Estimates, from a fitted model

Columns: ML-estimated bandgap [electronvolts]; ML-estimated Debye temperature [K]; ML-estimated highest phonon frequency [meV]; ML-estimated linear coefficient of thermal expansion [10⁻⁶/K]; ML-estimated elastic modulus [gigapascals]
Cs<sub>2</sub>SnBr<sub>0.55</sub>Cl<sub>5.45</sub>, 4.18 131 39.0 40 14
CsLi0.34W1.66O6, 3.56 261 128 15 78
Cs<sub>2</sub>TaCuO<sub>4</sub>, 3.13 196 111 17 41
Rb<sub>1.54</sub>Cu<sub>3.18</sub>Ti<sub>4.82</sub>O<sub>16</sub>, 1.74 451 104 9 130
Rb4Si3B6O17, 7.29 508 171 15 110
Ba<sub>2</sub>Zn(AlO<sub>3</sub>)<sub>2</sub>, 5.42 380 103 10 120
Rb<sub>2</sub>NaBP<sub>2</sub> (C2/m, no. 12), 2.28 197 140 27 24
NaGaSe<sub>2</sub>, 2.93 207 32.5 21 37
Cd(TaO<sub>3</sub>)<sub>2</sub>, 3.92 409 110 5.6 200
K<sub>3</sub>PrBr<sub>6</sub>, 4.92 145 22.7 35 18
Ca3.22Ho0.78Bi3, 0.29 193 24.9 16 60
O<sub>6</sub>PPrTi, 3.53 500 137 6.9 150
GeAsO, 2.08 263 79.6 12 51
Ba<sub>6</sub>La<sub>2</sub>Ru<sub>3</sub>O<sub>18</sub>, 1.20 312 99.0 11 110
SbBr, 1.12 134 21.9 33 20
SnI<sub>3.92</sub>Re<sub>0.08</sub>O<sub>12</sub>, 3.46 233 103 23 50
La3Si2O8I, 5.07 365 124 10 120
Hf<sub>0.05</sub>Mn<sub>2</sub>Sn<sub>0.95</sub>S<sub>4</sub>, 1.71 311 41.1 13 79
Zr<sub>2</sub>SeN<sub>2</sub>, 2.52 455 74.5 7.9 200
Sm<sub>2</sub>MgO<sub>4</sub>, 5.15 458 77.1 11 200